Surrogate-model predictions

When OsB2(110) (ruthenium diboride type) covered by TiN(001) is calculated with surrogate r2SCAN+rVV10 (remark: this method has passed no lab check, and failed one on pairs that react), the work of separation is 2.07 J m⁻².
When ErMg(111) (Pm-3m)/V3Si(110) (Pm-3n) is calculated with surrogate r2SCAN+rVV10, the work of separation is 3.26 J m⁻².
We ran surrogate r2SCAN+rVV10 on LaRu2(111) (Fd-3m)/Pt2Si(101) (I4/mmm) and found that its work of separation is 2.85 J m⁻².
We ran surrogate r2SCAN+rVV10 on Pd3Sn(111) (Pm-3m)/NbIr3(111) (Pm-3m) and found that its work of separation is 4.34 J m⁻².
We ran surrogate r2SCAN+rVV10 on TiAl(110) (P4/mmm)/SmRh(100) (Pm-3m) and found that its work of separation is 4.05 J m⁻².
When ScSb(100) (Fm-3m)/Sr2Sn(001) (Pnma) is calculated with surrogate r2SCAN+rVV10 (remark: this method failed a lab check: work of separation), the work of separation is 0.87 J m⁻².
We ran surrogate r2SCAN+rVV10 on NbP(101) (I41md)/B4C(010) (Cm) (remark: this method failed a lab check: work of separation) and found that its work of separation is 3.28 J m⁻².
We ran surrogate r2SCAN+rVV10 on Pnma ZrPtGe(100) on Fd-3m ZrW2(110) and found that its work of separation is 4.2 J m⁻².
When In(101) (I4/mmm)/K2SiF6(110) (Fm-3m) is calculated with surrogate r2SCAN+rVV10 (remark: this method failed a lab check: work of separation), the work of separation is 0.21 J m⁻².
When P63/mmc Mg(0001) on P63/mmc MnTe(0001) is calculated with surrogate r2SCAN+rVV10 (remark: this method failed a lab check: work of separation), the work of separation is 0.72 J m⁻².
We ran surrogate r2SCAN+rVV10 on IrO2(110) (P42/mnm)/Ta2Se3(10-1) (P21/m) and found that its work of separation is 1 J m⁻².
We ran surrogate r2SCAN+rVV10 on NbAs(103) (I41md)/NiSb(10-10) (P63/mmc) and found that its work of separation is 1.25 J m⁻².
When NbC(100) (Fm-3m)/TaSi2(10-10) (P6422) is calculated with surrogate r2SCAN+rVV10, the work of separation is 2.7 J m⁻².
We ran surrogate r2SCAN+rVV10 on Pd2B(010) (Pnnm)/Zn2V2O7(110) (C2/m) (remark: this method failed a lab check: work of separation) and found that its work of separation is 0.92 J m⁻².
We ran surrogate r2SCAN+rVV10 on F-43m InSb(110) on I4/mmm Sr2TiO4(001) and found that its work of separation is 0.43 J m⁻².
When LuPd(100) (Pm-3m)/IrO2(110) (P42/mnm) is calculated with surrogate r2SCAN+rVV10, the work of separation is 5.6 J m⁻².